Estimates for ideal, clean interfaces

With ML-estimated r²SCAN+rVV10, we obtain for LaScO3(001) with an Au(110) overlayer (remark: this method failed a lab check: work of separation) a separation work of 1.1 J/m^2.

Calculations on SnO2(100) with an Yb(111) overlayer with ML-estimated r²SCAN+rVV10 (remark: this method failed a lab check: work of separation) yield a separation work of 2.9 J/m^2.

Calculations on ZrB12(111) with a Ti6O(0001) overlayer with ML-estimated r²SCAN+rVV10 yield a separation work of 8.5 J/m^2.

With ML-estimated r²SCAN+rVV10, we obtain for TiSb2(110) with a LaS(100) overlayer a separation work of 1.5 J/m^2.

Calculations on BaS3(001) with a NbC(100) overlayer with ML-estimated r²SCAN+rVV10 (remark: this method failed a lab check: work of separation) yield a separation work of 0.7 J/m^2.

With ML-estimated r²SCAN+rVV10, we obtain for P6/mmm LaZn5(10-10) on P63/mmc TiSe(10-10) a separation work of 1.3 J/m^2.

With ML-estimated r²SCAN+rVV10, we obtain for NaMgF3(010) with a VRh3(100) overlayer (remark: this method failed a lab check: work of separation) a separation work of 0.9 J/m^2.

Calculations on CoSi2(111) with a hexagonal Co(10-11) overlayer with ML-estimated r²SCAN+rVV10 yield a separation work of 3.9 J/m^2.

With ML-estimated r²SCAN+rVV10, we obtain for InGaSb2(001) [zincblende (100)] with an AlB2(0001) overlayer (remark: this method failed a lab check: work of separation) a separation work of 1 J/m^2.

Calculations on VN(100) with an AlB2-type YSi2(10-11) overlayer with ML-estimated r²SCAN+rVV10 yield a separation work of 1.2 J/m^2.

With ML-estimated r²SCAN+rVV10, we obtain for I-42d CuBSe2(101) on P63mc ZnO(11-20) a separation work of 1 J/m^2.

With ML-estimated r²SCAN+rVV10, we obtain for Al(100) with a LaRh2(111) overlayer a separation work of 2.9 J/m^2.